Machine-learning estimates, not calculations

[ML-estimated HSE06] crystalline InGaZnO4, with Ga and Zn ordered in rows, Sr-on-Ga substitution next to Be occupying one Ga site (remark: shallow levels aren't counted): ε(-1/-2) − E_V = 1.53 eV
[ML-estimated HSE06] diamond-cubic Ge in Fd-3m, extra Cr atom between lattice sites next to an extra H atom between lattice sites (remark: shallow levels aren't counted): transition level above valence band (+1/0) = 0.43 eV
[ML-predicted HSE06] 4H-SiC, first-neighbour pair formed by the Cl-on-C substitution and Cl substituting for C (remark: shallow levels aren't counted): location of ε(+4/+3) above the valence band edge = 1.36 eV
[estimated HSE06] zinc-blende BAs, F interstitial beside a missing As atom (remark: shallow levels aren't counted): (+2/0) level measured from the valence band maximum = 0.17 eV
[surrogate HSE06] HfO2 in Pca21, C substituting for Hf next to interstitial K (remark: shallow levels aren't counted): energy of the +2/+1 transition above the valence band top = 0.89 eV
[surrogate HSE06] wurtzite AlN, nearest-neighbour pair of a single Fe interstitial and Hf on the Al sublattice (remark: shallow levels aren't counted): (0/-1) level measured from the valence band maximum = 5.2 eV
[estimated HSE06] diamond cubic Si, first-neighbour pair formed by the Co interstitial and an interstitial Co atom (remark: shallow levels aren't counted): transition level for +1/0 relative to the VBM = 0.77 eV
[ML-predicted HSE06] bixbyite Y2O3, Ge_Y-Cu_i complex (remark: shallow levels aren't counted): transition level above valence band (-2/-3) = 5.51 eV
[estimated HSE06] cubic BN, complex of a Be_B substitution and Si substituting for N (remark: shallow levels aren't counted): +2/+1 thermodynamic level (from VBM) = 1.23 eV
[ML-predicted HSE06] zinc-blende GaAs in F-43m, interstitial C beside Hf in place of one Ga atom (remark: shallow levels aren't counted): +1/0 level, VBM-referenced = 0.7 eV
[surrogate HSE06] β-Ga2O3, Cd substituting for Ga immediately neighbouring a single Al atom replacing Ga (remark: shallow levels aren't counted): transition level above valence band (+1/0) = 0.58 eV
[surrogate HSE06] rutile SnO2, B on the Sn site paired with O replacing a Sn atom (remark: shallow levels aren't counted): ε(+1/0) above the valence band maximum = 1.4 eV
[ML-estimated HSE06] HfZrO4 in Pc, complex of C at an O site and a Cu atom at an interstitial site, an ordered alloy (remark: shallow levels aren't counted): transition level above valence band (+7/+5) = 2.32 eV
[ML-HSE06] alpha-quartz SiO2 in P3221, complex of a single Se atom replacing O and the Zr_Si substitutional defect at nearest-neighbour separation (remark: shallow levels aren't counted): 0/-1 level, VBM-referenced = 7 eV
[ML-predicted HSE06] rock-salt MgO, Fe-on-Mg substitution as a nearest neighbour of an extra Fe atom between lattice sites (remark: shallow levels aren't counted): ε(+2/+1) − E_V = 2.94 eV
[estimated HSE06] fluorite CeO2, As_Ce-Mn_i pair (remark: shallow levels aren't counted): transition level above valence band (0/-1) = 2.86 eV
[ML-estimated HSE06] Si2N2O in Cmc21, W atom occupying a Si site next to a Fe atom at an interstitial site (remark: shallow levels aren't counted): energy of the +3/+2 transition above the valence band top = 1.14 eV
[estimated HSE06] cubic AlAs, Cl_As-Mo_Al pair (remark: shallow levels aren't counted): +2/+1 charge-state transition energy above the VBM = 0.74 eV
[surrogate HSE06] hexagonal La2O3 in P-3m1, substitutional Y on the La sublattice paired with a Fe_i interstitial (remark: shallow levels aren't counted): +1/0 level, VBM-referenced = 3.46 eV
[ML-predicted HSE06] zinc-blende GaSb, substitutional Si on the Sb site and interstitial Mn on neighbouring sites (remark: shallow levels aren't counted): transition level above valence band (+1/0) = 0.33 eV
[ML-estimated HSE06] Cu2O in Pn-3m, Ge on Cu's site next to a vacancy of O (remark: shallow levels aren't counted): +1/0 level relative to the VBM = 1.38 eV
[estimated HSE06] cubic Sc2O3 in Ia-3, empty Sc lattice site paired with the Sc vacancy at nearest-neighbour distance (remark: shallow levels aren't counted): location of ε(-4/-6) above the valence band edge = 2.72 eV
[surrogate HSE06] monoclinic ZrO2 in P21/c, substitutional Si on the Zr site with an interstitial Na atom as its nearest neighbour (remark: shallow levels aren't counted): energy of the +1/-1 transition above the valence band top = 4.58 eV
[ML-HSE06] zinc-blende GaP, N on P's site next to Nb on Ga's site (remark: shallow levels aren't counted): position of the 0/-1 level above the VBM = 2.05 eV